crystal & theory & remark & valence band offset Ev(KTa₀.₅Nb₀.₅O₃) − Ev(LaAl₀.₅Sc₀.₅O₃) [eV] \\
\hline
interface of KNb₀.₅Ta₀.₅O₃ with LaSc₀.₅Al₀.₅O₃, coherently strained to (001)-oriented NaTa₀.₇₅Nb₀.₂₅O₃ & an ML model of a dielectric-dependent hybrid + spin-orbit coupling & this method failed a lab check & -0.08 \\